Surrogate-model predictions

crystal & space group & case & method & remark & result \\
\hline
GaP & - & substitutional chlorine on the phosphorus site paired with a hydrogen interstitial defect ($\mathrm{Cl_{P}}$–$\mathrm{H_{i}}$) & ML-estimated HSE06 & shallow levels aren't counted & transition level ε(0/+1) measured from the VBM 1.91 eV \\
4H-SiC & P63mc & Ni on Si's site next to interstitial Cu & ML-predicted HSE06 & shallow levels aren't counted & transition level ε(0/+1) measured from the VBM 0.47 eV \\
bixbyite In2O3 & Ia-3 & Mg on In's site next to S on O's site & surrogate HSE06 & shallow levels aren't counted & transition level ε(-1/+1) measured from the VBM 2.14 eV \\
hexagonal La2O3 & P-3m1 & interstitial Cu next to interstitial Cu & ML-estimated HSE06 & shallow levels aren't counted & transition level ε(0/+2) measured from the VBM 4.3 eV \\
monoclinic HfO2 & P21/c & Ba on Hf's site next to Mn on Hf's site & ML-HSE06 & shallow levels aren't counted & transition level ε(-3/-2) measured from the VBM 2.38 eV \\
m-ZrO$_2$ & - & cobalt interstitial defect paired with a sodium interstitial defect ($\mathrm{Co_{i}}$–$\mathrm{Na_{i}}$) & surrogate HSE06 & shallow levels aren't counted & transition level ε(0/+1) measured from the VBM 4.54 eV \\
cubic CaF$_2$ & - & substitutional tantalum on the calcium site paired with a hydrogen interstitial defect ($\mathrm{Ta_{Ca}}$–$\mathrm{H_{i}}$) & ML-estimated HSE06 & shallow levels aren't counted & transition level ε(-2/-1) measured from the VBM 8.93 eV \\
cubic diamond (C) & - & lithium interstitial defect paired with a sodium interstitial defect ($\mathrm{Li_{i}}$–$\mathrm{Na_{i}}$) & surrogate HSE06 & shallow levels aren't counted & transition level ε(0/+1) measured from the VBM 3.38 eV \\
ZnO & - & chromium interstitial defect paired with a hydrogen interstitial defect ($\mathrm{Cr_{i}}$–$\mathrm{H_{i}}$) & ML-HSE06 & shallow levels aren't counted & transition level ε(+1/+2) measured from the VBM 1.65 eV \\
AlN & - & substitutional arsenic on the nitrogen site paired with substitutional germanium on the aluminum site ($\mathrm{As_{N}}$–$\mathrm{Ge_{Al}}$) & ML-estimated HSE06 & shallow levels aren't counted & transition level ε(-1/+1) measured from the VBM 4.53 eV \\
cubic Sc$_2$O$_3$ & Ia-3 & substitutional arsenic on the oxygen site paired with substitutional nickel on the scandium site ($\mathrm{As_{O}}$–$\mathrm{Ni_{Sc}}$) & ML-estimated HSE06 & shallow levels aren't counted & transition level ε(+2/+4) measured from the VBM 1.56 eV \\
BN & F-43m & substitutional lanthanum on the boron site paired with a vacancy on the boron sublattice ($\mathrm{La_{B}}$–$\mathrm{V_{B}}$) & surrogate HSE06 & shallow levels aren't counted & transition level ε(-2/-1) measured from the VBM 3.41 eV \\
β-Si$_3$N$_4$ & - & substitutional strontium on the silicon site paired with a carbon interstitial defect ($\mathrm{Sr_{Si}}$–$\mathrm{C_{i}}$) & estimated HSE06 & shallow levels aren't counted & transition level ε(-2/-1) measured from the VBM 3.55 eV \\
monoclinic Ga$_2$O$_3$ & - & substitutional tellurium on the oxygen site paired with a carbon interstitial defect ($\mathrm{Te_{O}}$–$\mathrm{C_{i}}$) & estimated HSE06 & shallow levels aren't counted & transition level ε(+2/+4) measured from the VBM 1.13 eV \\
Si2N2O & Cmc21 & P on O's site next to Sr on Si's site & ML-estimated HSE06 & shallow levels aren't counted & transition level ε(-1/0) measured from the VBM 2.77 eV \\
tungstenite (WS$_2$) & P6$_3$/mmc & substitutional oxygen on the sulfur site paired with substitutional yttrium on the tungsten site ($\mathrm{O_{S}}$–$\mathrm{Y_{W}}$) & ML-predicted HSE06 & shallow levels aren't counted & transition level ε(-1/0) measured from the VBM 0.21 eV \\